Predictions of a model fitted to DFT for possibly hypothetical materials:

With ML-r2SCAN+rVV10, we obtain for rhombohedral Tl$_{4}$CePu$_{3}$S$_{8}$ (space group R-3m) (calculated at 300 K) an isotopically pure lattice thermal conductivity of 1.21 W/(m K).

With ML-DFT (r2SCAN), we obtain for monoclinic MoSe$_{3}$ (molybdenum triselenide) (space group P2$_{1}$) an average LTC at 300 K excluding isotope scattering, from r2SCAN Boltzmann transport calculations of 5.8 W/(m K).

With ML-DFT (r2SCAN), we obtain for orthorhombic FeP$_{3}$O$_{9}$ (iron(III) metaphosphate) (space group P2$_{1}$2$_{1}$2$_{1}$) (calculated at 300 K) an isotopically pure lattice thermal conductivity of 1.97 W/(m K).

Calculations on trigonal Mg$_{9}$InGa$_{2}$P$_{3}$O$_{9}$ (space group P3m1) (temperature: 300) with ML-DFT (r2SCAN) yield an average LTC at 300 K excluding isotope scattering, from r2SCAN Boltzmann transport calculations of 10.2 W/(m K).

Calculations on orthorhombic CdGeP$_{14}$ (space group Pnma) with ML-DFT (r2SCAN) yield an average LTC at 300 K excluding isotope scattering, from r2SCAN Boltzmann transport calculations of 3.7 W/(m K).

Calculations on triclinic C$_{16}$H$_{15}$AgClN$_{3}$ (space group P-1) (temperature: 300) with ML-r2SCAN+rVV10 yield an average LTC at 300 K excluding isotope scattering, from r2SCAN Boltzmann transport calculations of 1.09 W/(m K).

With ML-DFT (r2SCAN), we obtain for trigonal Cs$_{3}$AcV$_{2}$O$_{8}$ (space group P-3m1) (calculated at 300 K) an isotopically pure lattice thermal conductivity of 0.73 W/(m K).

Calculations on tetragonal SrLa$_{2}$Te$_{4}$ (space group I-42d) with ML-r2SCAN+rVV10 yield an average LTC at 300 K excluding isotope scattering, from r2SCAN Boltzmann transport calculations of 1.17 W/(m K).